A fitted model's guesses for possibly hypothetical materials (not simulated directly)

crystal, symmetry, functional, remark, result
amorphous FeYSi alloy (atomic ratio Fe:Y:Si = 78:13:9), -, ML-DFT-r2SCAN, a learned potential made the glass, density 6.6 g/cm³
amorphous Zr31P56Te13, -, ML-r²SCAN+rVV10, a learned potential made the glass, density 4.9 g/cm³
strontium tantalum gallium silicate, Cc, ML-DFT-r2SCAN, -, electronic permittivity 3.2
Mg(0001)–ML Bi2Se3 interface, -, ML-r²SCAN+rVV10 with HSE06 band edges, this method failed a lab check, electron barrier -0.9 eV